Output of a DFT surrogate for known or invented materials

[ML-DFT-r2SCAN] Ba1 Cs2 Mo2 O18 Sb4 in C2/m: elastic modulus c12 = 41 GPa
[ML-DFT-r2SCAN] Ag1 Fe24 Sc6 Ti3 V2 in Cmmm: elastic modulus c12 = 80 GPa
[ML-DFT-r2SCAN] Gd2Co7-type La₂Ni₇: elastic modulus c12 = 105 GPa
[ML-DFT-r2SCAN] Sc₃Ru₂Sn₇ intermetallic in Cmmm: elastic modulus c12 = 60 GPa
[ML-DFT-r2SCAN] Ge1 N1 Ti3 in Cmcm: elastic modulus c12 = 142 GPa
[ML-DFT-r2SCAN] In₄CuFe₂ intermetallic in Cmcm: elastic modulus c12 = 52 GPa
[ML-r²SCAN+U] BaTi8O16 in I-4: elastic modulus c12 = 103 GPa
[ML-DFT-r2SCAN] As3 Sb1 Sc3 Te2 in P3̄m1: elastic modulus c12 = 37 GPa
[ML-DFT-r2SCAN] Er4Mg12Sc9Po24S3 in C2: elastic modulus c12 = 31 GPa
[ML-DFT-r2SCAN] C14 Laves phase ErRe₂: elastic modulus c12 = 191 GPa
[ML-r²SCAN+rVV10] C12 Cd1 Cl2 F14 N2 in P2₁/c: elastic modulus c12 = 12 GPa
[ML-DFT-r2SCAN] Pt₂VRh intermetallic in P4/mmm: elastic modulus c12 = 198 GPa